Estimates for ideal, clean interfaces

Fd3̄m YPt₂(111) grown on Cmcm NiB(010)
functional: ML-predicted r²SCAN+rVV10
interfacial work of separation: 3.3 J m-2

Pm3̄m LaPd₃(110) grown on F4̄3m LuNiSb(110)
functional: ML-predicted r²SCAN+rVV10
remark: this method failed a lab check: work of separation
interfacial work of separation: 3 J m-2

Fd3̄m Bi₂Ir₂O₇(111) grown on Imm2 Cu₂GeTe₃(101)
functional: ML-predicted r²SCAN+rVV10
interfacial work of separation: 1.5 J m-2

Pnnm PtGe₂(010) grown on P4₂/mnm IrO₂(110)
functional: ML-predicted r²SCAN+rVV10
interfacial work of separation: 1.8 J m-2

Pnnm OsSb2(010) on I-42d CuInS2(101)
functional: ML-predicted r²SCAN+rVV10
interfacial work of separation: 0.9 J m-2

P6₂22 NbGe₂(101̄0) grown on I4̄3d Cu₁₅Si₄(110)
functional: ML-predicted r²SCAN+rVV10
interfacial work of separation: 3.1 J m-2

Pnma TiB(210) on Fm-3m NaCl(100)
functional: ML-predicted r²SCAN+rVV10
remark: this method failed a lab check: work of separation
interfacial work of separation: 0.6 J m-2

Fm3̄m Ni(100) grown on Pnma ZrGe(110)
functional: ML-predicted r²SCAN+rVV10
interfacial work of separation: 3.4 J m-2